Ca2ZnSe3O12 (space group P2/c, monoclinic) by ML-HSE06 => formation energy -1.38 eV per atom
C8H11ClN4S (space group P-1, triclinic) by ML-HSE06 => predicted band gap 3.77 eV
(110)-oriented Y6Nb3V6C10 surface (space group F-43m, cubic) by ML-r2SCAN => adsorption energy of H by r2SCAN -1.37 eV
LiAl2PS2 (space group I-4m2) by ML-r2SCAN+rVV10 => formation energy -1.20 eV per atom
SrSiO3 (space group Pm-3m), Li on Sr's site by ML-r2SCAN with HSE06 band edges (remark: further charges may be stable) => transition level above valence band (0/-1) 0.63 eV
BaAg2O2 (space group I41/amd, tetragonal), F-on-O substitution by ML-HSE06 (remark: further charges may be stable) => transition level above valence band (+1/0) 2.16 eV
Fr2(OH)Br (space group P21/m) by ML-r2SCAN+rVV10 => hole mass 5.3 m_e
ZrTi2 (space group P-3m1, trigonal) by ML-r2SCAN => formation energy 0.08 eV per atom
I4/mmm KrF2(101) on Pn-3m Cu2O(111), fit 2 by ML-r2SCAN+rVV10 with HSE06 band edges => valence offset (film less substrate) -2.32 eV
SiO2–Al2O3–SrO glass (70.9 mol% SiO2, 16.3 mol% Al2O3, 12.8 mol% SrO) by an ML model of a learned potential => density 2.60 g/cm³
amorphous SiO2/HfO2 with a dipole layer of Ga oxide by ML-r2SCAN (remark: a learned potential made the glass; this method failed a lab check; the HfO2 is largely crystalline) => threshold shift 0.134 V
In0.4375Al0.5625As0.25P0.75–Al0.125Ga0.875As0.4375Sb0.5625 heterointerface, coherently strained to (001)-oriented InP by ML-HSE06 + spin-orbit coupling (remark: this method failed a lab check) => hole barrier from the first layer into the second -0.88 eV
Al0.8125Ga0.1875P–In0.1875Al0.1875Ga0.625P heterointerface, coherently strained to (001)-oriented GaAs0.625P0.375 by ML-HSE06 + spin-orbit coupling (remark: this method failed a lab check) => electron barrier from the first layer into the second 0.41 eV
Y3AgZn2 (space group P4/mmm, tetragonal) by ML-r2SCAN => bulk modulus 67 GPa
MgSiN2(010) on top of La2Pd2O5(100), coincidence cell 2 by ML-r2SCAN+rVV10 with HSE06 band edges => valence offset (film less substrate) 0.24 eV
MnPdAl (space group P4/mmm), (101) surface by ML-r2SCAN => work function 4.09 eV